Calculated results with some random noise added

formula  system  method  remark  result
hexagonal GaN  iron atom occupying a gallium site paired with an extra, interstitial fluorine atom  approximate HSE06  Fe_Ga–F_i can rearrange into a lower defect  ε(0/-1) referenced to the valence band edge 1.14 eV
Hf0.5Zr0.5O2 in hafnia's polar orthorhombic form, with Hf and Zr in alternate (001) planes  single W atom replacing Hf in the first coordination shell of C substituting for O  approximate HSE06  the host may rearrange around C_O–W_Hf(+8); C_O–W_Hf(+8) may not be converged; the host may rearrange around C_O–W_Hf(+6); C_O–W_Hf(+6) may not be converged  +8/+6 level relative to the VBM 2.24 eV